| Crystal | Symmetry | Case | Theory | Average electron effective mass [m_0] |
|---|---|---|---|---|
| Ir2SnMg6O14 | P21/c, #14 | - | ML-r2SCAN meta-GGA | 4.6 |
| TlBaAsBr6F8 | P21/m, #11 | - | ML-r2SCAN+rVV10 | 0.93 |
| Cs4GeTe6 | P-1 | - | ML-r2SCAN+rVV10, without spin-orbit coupling, over all directions | 1.14 |
| SrBa2TeO6 | Fm-3m, #225 | - | ML-r2SCAN, without spin-orbit coupling, over all directions | 0.44 |
| CdYKCl6 | P-31c, #163 | - | ML-HSE06 with spin-orbit coupling where it matters, over all directions | 0.89 |
| AuPb4Rb2Cs | Fddd, #70 | - | ML-r2SCAN meta-GGA | 0.45 |
| CuYBeSbO6 | Pc, #7 | - | ML-r2SCAN meta-GGA | 15.2 |
| K2P(SO4)Cl3 | P212121 | - | ML-r2SCAN meta-GGA | 6.1 |
| AcTiSb3P3Cl12 | P21/c | - | ML-r2SCAN+U | 8.0 |
| MnRa(SO4)3 | P21212 | - | ML-r2SCAN+U | 13.9 |
| K2MnSO4F3 | P21/c, #14 | - | ML-r2SCAN+U | 17.9 |
| CaNb3O13As3 | P21/m, #11 | - | ML-r2SCAN meta-GGA | 2.19 |
| CoS6F2 | P-1, #2 | - | ML-r2SCAN+rVV10 | 5.3 |
| SnZn12Mg3S16 | I-43m, #217 | - | ML-r2SCAN meta-GGA | 0.48 |
| InSb3O6 | P21/c, #14 | - | ML-r2SCAN+rVV10 | 1.05 |
| FrK4Cl5 | Immm | - | ML-r2SCAN+rVV10 | 0.44 |
| InCoF5 | C2/c, #15 | - | ML-r2SCAN+U | 0.53 |
| FeMg30CuO32 | P4/mmm, #123 | - | ML-r2SCAN+U | 8.9 |
| V3LuO9 | C2/c, #15 | - | ML-r2SCAN meta-GGA | 2.50 |
| CaSb4As2Pb2I6 | P-1, #2 | carriers: electrons | ML-HSE06 with spin-orbit coupling where it matters, over all directions | 0.31 |
| Sn3Ga6Al2Ca4GeO24 | C2/c, #15 | - | ML-r2SCAN meta-GGA | 0.37 |
| Na6CdBr8 | Fm-3m | - | ML-r2SCAN+rVV10 | 0.42 |
| VIn2ZnO6 | P1, #1 | - | ML-r2SCAN+U | 3.0 |
| beta-BiNbO4 | - | - | ML-r2SCAN+rVV10 | 1.69 |